Estimates, from a fitted model

compound | ML-estimated bandgap [electronvolts]
NaYTe2O6: 3.88
TbZnGaSe4: 2.14
Ge0.2Te0.2Ba0.8Se0.8: 2.01
KZnPS4: 3.55
In11AgTe2As7P3: 0.75
CdF: 2.41
In2Hg3S2Cl8: 3.54
Hg0.95Cd0.05Ga4As4S: 1.15
Sr7Ru4Br2O15: 0.92
monoclinic CaC2(SeN)2 (C2/m): 4.03
CaLiPS4: 3.71
Cs4Sn(CoI4)3: 1.85
La3Co0.95Ni0.05GaS7: 1.74
Cd2GaAgSe4: 1.44
Ba2H8IrO8: 1.99
C0.9Mn0.1O: 4.03
SrBiLuCuO5: 1.59
K3Ta3B1.2Fe0.8O12: 3.00
Al(CuS)3: 2.13
Co2La3NaO8: 1.49
Ca9Ga6Si4O26: 5.70
CdIn0.6Al1.4S4: 3.30
CdCu2SeO4: 2.62
CsV2HO6: 2.76